Surrogate-model predictions

At the estimated r2SCAN level, Pd atom at an interstitial site, q = +2 in HfO2 (space group P21/c) (monoclinic) shows a migration barrier of 3.73 eV.
According to ML-predicted HSE06, one Re atom in place of a host Mg atom immediately neighbouring a single Re atom replacing Mg in rock-salt MgO has a binding energy (positive if they attract) (Re_Mg(-1) + Re_Mg(0) → Re_Mg–Re_Mg(-1)) of 1.45 eV.
According to ML-estimated HSE06, a platinum atom occupying a germanium site next to interstitial fluorine in germanium (remark: shallow levels aren't counted) has a +1/0 ionization level above the VBM of 0.05 eV.
According to surrogate HSE06, O-site Br with an adjacent O vacancy [+1] in Al2O3 (space group C2/m) (θ-phase) has an energy barrier for diffusion (excluding formation) of 4.35 eV.
At the surrogate HSE06 level, indium substituting for gallium next to lithium replacing a gallium atom in β-Ga2O3 (remark: shallow levels aren't counted) shows a transition level for -1/-2 relative to the VBM of 1.63 eV.
According to surrogate r2SCAN, the -2 state of Cd_C–V_C pair in 4H-SiC has an energy barrier for diffusion (excluding formation) of 4.35 eV.
According to ML-predicted HSE06, Ge on In's site next to K on In's site in zinc-blende InP (remark: shallow levels aren't counted) has an energy of the +1/0 transition below the conduction band bottom of 1.1 eV.
According to ML-estimated HSE06, a La_Zr substitution next to Mn at a Hf site in HfZrO4 (space group Pc) (an ordered alloy) (remark: shallow levels aren't counted) has a transition level above valence band (+1/0) of 0.85 eV.
At the surrogate HSE06 level, a V_Zn vacancy next to a F_i interstitial in wurtzite ZnO (space group P63mc) shows a binding energy, neutral complex from neutral partners of 2.05 eV.
At the ML-predicted HSE06 level, an interstitial F atom immediately neighbouring one H atom in an interstitial position in Si-I shows a pair binding energy (F_i(+1) + H_i(-1) → F_i–H_i(0)) of 1.57 eV.
At the ML-HSE06 level, a nearest-neighbor pair of interstitial Mn and Al in place of one Sn atom in rutile SnO2 shows a neutral-state association energy of 2.99 eV.
According to surrogate HSE06, a nearest-neighbor pair of a Ta_Ge substitution and a carbon atom occupying an oxygen site in α-quartz GeO2 (space group P3121) has a pair binding energy at total charge +5 of -0.95 eV.